Machine-learning estimates, not calculations

surrogate r2SCAN+rVV10 run on Pnma IrGe(101) on R-3m RbDyS2(0001) (remark: this method failed a lab check: work of separation) finished: separation work = 0.43 J/m2
surrogate r2SCAN+rVV10 run on bcc W(100) on top of Pt(111) finished: separation work = 5.85 J/m2
surrogate r2SCAN+rVV10 run on TaB(111) on top of In(110) finished: separation work = 2.4 J/m2
surrogate r2SCAN+rVV10 run on Ag(100) on top of CoB(210) finished: separation work = 2.59 J/m2
surrogate r2SCAN+rVV10 run on Nb(110)/WSi₂(110) stack (remark: this method has passed no lab check, and failed one on pairs that react) finished: ideal work of separation (W_sep) = 4.66 J/m2
surrogate r2SCAN+rVV10 run on PdSi(111) on top of Y₂C(0001) finished: separation work = 3.04 J/m2
surrogate r2SCAN+rVV10 run on TiSi₂(010) [Fddd] on top of LaSF(001) (remark: this method failed a lab check: work of separation) finished: separation work = 1.07 J/m2
surrogate r2SCAN+rVV10 run on I4/mmm TiH2(101) on Immm Nb3B4(001) finished: separation work = 3.16 J/m2
surrogate r2SCAN+rVV10 run on hexagonal MoS₂(0001) on top of ZnGeO₃(0001) finished: separation work = 0.49 J/m2
surrogate r2SCAN+rVV10 run on C2/m TaAs2(10-1) on F-43m CdSe(100) (remark: this method failed a lab check: work of separation) finished: separation work = 0.86 J/m2
surrogate r2SCAN+rVV10 run on Ca₂AsI(10-14) on top of cubic C(110) finished: separation work = 1.32 J/m2
surrogate r2SCAN+rVV10 run on Mg(0001)/HfC(110) stack (remark: this method has passed no lab check, and failed one on pairs that react) finished: ideal work of separation (W_sep) = 2.99 J/m2
surrogate r2SCAN+rVV10 run on Hf₅Al₃N(10-10) on top of SrTl(110) finished: separation work = 1.96 J/m2
surrogate r2SCAN+rVV10 run on W₅Si₃(100) on top of BaHI(001) (remark: this method failed a lab check: work of separation) finished: separation work = 0.64 J/m2
surrogate r2SCAN+rVV10 run on Fm-3m Rh(111) on P63/mmc Pt2B(0001) finished: separation work = 4.12 J/m2
surrogate r2SCAN+rVV10 run on F-43m CdTe(111)A on Immm CsS(010) finished: separation work = 0.36 J/m2
surrogate r2SCAN+rVV10 run on Cd(0001) on top of Bi₂O₂Se(112) (remark: this method failed a lab check: work of separation) finished: separation work = 0.68 J/m2
surrogate r2SCAN+rVV10 run on TaNi₂(001) on top of Zr(10-11) finished: separation work = 4.59 J/m2
surrogate r2SCAN+rVV10 run on TiIr₃(100) on top of Ga₂AsP(100) [zincblende (110)] (remark: this method failed a lab check: work of separation) finished: separation work = 3.31 J/m2
surrogate r2SCAN+rVV10 run on NiB(010) on top of SrSe(100) (remark: this method failed a lab check: work of separation) finished: separation work = 0.81 J/m2
surrogate r2SCAN+rVV10 run on NiSb(10-11) on top of ScGe(001) finished: separation work = 2.5 J/m2
surrogate r2SCAN+rVV10 run on Ti₅Al₂C₃(0001) on top of Y₂C(0001) finished: separation work = 2.65 J/m2
surrogate r2SCAN+rVV10 run on AuSn₄(010) on top of BP(100) (remark: this method failed a lab check: work of separation) finished: separation work = 1.89 J/m2
surrogate r2SCAN+rVV10 run on Ti₃AlN(100) on top of SrAg₅(10-10) finished: separation work = 2.09 J/m2
surrogate r2SCAN+rVV10 run on Fm-3m NiSi2(111) on C2/m MgV2O6(001) (remark: this method failed a lab check: work of separation) finished: separation work = 0.95 J/m2
surrogate r2SCAN+rVV10 run on Ta₅Si₃(110) on top of ErMg(100) finished: separation work = 3.2 J/m2
surrogate r2SCAN+rVV10 run on FeNi₃(110) on top of PrN(100) (remark: this method failed a lab check: work of separation) finished: separation work = 2.52 J/m2
surrogate r2SCAN+rVV10 run on ZnSnP₂(100) on top of K₂SO₄(001) finished: separation work = 0.17 J/m2
surrogate r2SCAN+rVV10 run on CaAg(010) on top of CsPbF₃(100) (remark: this method failed a lab check: work of separation) finished: separation work = 1.27 J/m2
surrogate r2SCAN+rVV10 run on Zr₃O(0001) on top of TaTe₂(20-1) finished: separation work = 1.85 J/m2
surrogate r2SCAN+rVV10 run on LiZnP(110) on top of CeO₂(110) finished: separation work = 1.84 J/m2
surrogate r2SCAN+rVV10 run on VIr₃(100) on top of TaB₂(0001) finished: separation work = 6.72 J/m2